Machine-learning estimates, not calculations

Beryllium at the gallium position next to molybdenum at the gallium position in β-gallium oxide was studied in ML-estimated hybrid DFT (HSE06) (remark: shallow levels aren't counted), where its (+/0) defect level above the top of the valence band equals 2.48 eV.
Within surrogate hybrid DFT (HSE06), Zn on Hf's site next to a vacancy of Zr in HfZrO4 (space group Pc) (an ordered alloy) (remark: shallow levels aren't counted) is found to have a (2-/3-) defect level above the top of the valence band of 1.98 eV.
Lithium at the boron position next to copper in an interstitial position in cubic boron arsenide was studied in ML-predicted hybrid DFT (HSE06) (remark: shallow levels aren't counted), where its (+/0) defect level above the top of the valence band equals 0.09 eV.
Within ML-estimated hybrid DFT (HSE06), Co on C's site next to Te on Si's site in 4H-SiC (space group P63mc) (remark: shallow levels aren't counted) is found to have a (+/0) defect level above the top of the valence band of 2.67 eV.
Silicon at the aluminum position next to tungsten at the aluminum position in theta-alumina was studied in ML-estimated hybrid DFT (HSE06) (remark: shallow levels aren't counted), where its (4+/3+) defect level above the top of the valence band equals 1.26 eV.
Within surrogate hybrid DFT (HSE06), Sb on Al's site next to interstitial C in wurtzite AlN (space group P63mc) (remark: shallow levels aren't counted) is found to have a (4+/3+) defect level above the top of the valence band of 0.67 eV.
Arsenic at the hafnium position next to hydrogen in an interstitial position in ferroelectric orthorhombic hafnium oxide was studied in ML-estimated hybrid DFT (HSE06) (remark: shallow levels aren't counted), where its (0/2-) defect level above the top of the valence band equals 4.07 eV.
Niobium at the gallium position next to nitrogen in an interstitial position in 3C-gallium phosphide was studied in ML-hybrid DFT (HSE06) (remark: shallow levels aren't counted), where its (+/0) defect level above the top of the valence band equals 1.12 eV.